A fitted model's guesses for materials that may not exist.

We ran ML-r2SCAN on Ca3CuH7 (P42/mnm) and found that its c-axis electron effective mass is 0.79 m₀. When Y(OH)3 (P63/m) is calculated with ML-r2SCAN, the c-axis electron effective mass is 0.53 m₀. We ran ML-r2SCAN+rVV10 on KGdMnS3 (Cmcm) and found that its c-axis electron effective mass is 3.0 m₀. When CsKZnH4 (Cmcm) is calculated with ML-r2SCAN, the c-axis electron effective mass is 0.58 m₀. When BaBiUO6 (P-31c) is calculated with ML-r2SCAN, the c-axis electron effective mass is 41 m₀. When Y4LiMn3O12 (P2/c) is calculated with ML-r2SCAN+U, the c-axis electron effective mass is 1.82 m₀. When Co3VSe2Te2 (Cmm2) is calculated with ML-r2SCAN, the c-axis electron effective mass is 4.0 m₀. When lanthanum diarsenide (Cc) is calculated with ML-r2SCAN, the c-axis electron effective mass is 0.44 m₀. We ran ML-r2SCAN on CsHf2N3 (R-3m) and found that its c-axis electron effective mass is 0.74 m₀. When Rb3GeF7 (P4/mbm) is calculated with ML-r2SCAN, the c-axis electron effective mass is 0.57 m₀. We ran ML-r2SCAN+rVV10 on K5HF4 (I4/m) and found that its c-axis electron effective mass is 0.76 m₀. When Cs6Na2LiCr3H18 (I222) is calculated with ML-r2SCAN, the c-axis electron effective mass is 1.84 m₀. We ran ML-r2SCAN on KSb2AsS4 (I-42m) and found that its c-axis electron effective mass is 0.62 m₀. We ran ML-r2SCAN on Ca2NiZr2O7 (P-421m) and found that its c-axis electron effective mass is 2.57 m₀. When Nd3YSn9Ge4S19 (C2/c) is calculated with ML-r2SCAN, the c-axis electron effective mass is 0.49 m₀. We ran ML-r2SCAN on SrAg4Se3 (Cmcm) and found that its c-axis electron effective mass is 0.124 m₀. When FrPrO2 (I-42d) is calculated with ML-r2SCAN, the c-axis electron effective mass is 0.43 m₀. We ran ML-r2SCAN on CsKCaH4 (Cmcm) and found that its c-axis electron effective mass is 0.76 m₀. When Li3Ta2CrNiO14 (P-1) is calculated with ML-r2SCAN+U, the c-axis electron effective mass is 8.6 m₀. We ran ML-r2SCAN on CaSr(TeO3)Cl2 (Pnma) and found that its c-axis electron effective mass is 5.0 m₀. We ran ML-r2SCAN+rVV10 on Sr4AsBr5 (C2/m) and found that its c-axis electron effective mass is 0.40 m₀. We ran ML-r2SCAN+rVV10 on GeTeCl2 (Pnna) and found that its c-axis electron effective mass is 1.13 m₀. When Nd3CuGeSe7 (P63) is calculated with ML-r2SCAN, the c-axis electron effective mass is 0.49 m₀. When In3Nb6O20 (C2221) is calculated with ML-r2SCAN+U, the c-axis electron effective mass is 5.8 m₀. When CaAl4In2Se8 (Pnn2) is calculated with ML-r2SCAN+rVV10, the c-axis electron effective mass is 0.64 m₀. We ran ML-r2SCAN+rVV10 on Sn4GeS4Se (R3m) and found that its c-axis electron effective mass is 0.257 m₀. We ran ML-r2SCAN+U on KYMnWO6 (P21) and found that its c-axis electron effective mass is 13.6 m₀. We ran ML-r2SCAN on Sr2NdCu2GaO7 (Ima2) and found that its c-axis electron effective mass is 0.66 m₀. When KBa6SrBi3Te3 (R3) is calculated with ML-r2SCAN+rVV10, the c-axis electron effective mass is 0.42 m₀. When Rb3Cr(OH)6 (R-3c) is calculated with ML-r2SCAN+U, the c-axis electron effective mass is 0.51 m₀. When K7Ca3Cu3Br15Cl5 (Pbcn) is calculated with ML-r2SCAN+rVV10, the c-axis electron effective mass is 7.1 m₀. We ran ML-r2SCAN on ZnCoClO6 (P312) and found that its c-axis electron effective mass is 2.31 m₀.